Formula & Symmetry & Method & Conduction-band effective mass [m₀] \\
\hline
NbRbGe$_{3}$O$_{9}$ & P$\bar{6}$c2 & ML-r2SCAN & 1.62 \\